Estimates, from a fitted model

For each compound: ML-estimated bandgap [eV]; ML-estimated bulk modulus [GPa]; ML-estimated volume per atom [Å³]
LaTaS4 (lanthanum tantalum sulfide), 1.36 70 22.5
Rb3GaCu0.04P1.96, 1.33 20 33.7
Eu3Gd2As4S16, 1.68 40 23.7
Rb3Bi2, 0.27 15 46.3
K3V2GaSe11 (potassium vanadium gallium selenide), 1.29 20 27.5
triclinic In2BaSiSe6 (space group P1, no. 1), 2.37 35 27.9
NiC2N0.32P1.68, 1.26 60 15.07
Na0.25K0.75Bi3S5 (sodium potassium bismuth sulfide), 1.17 34 26.5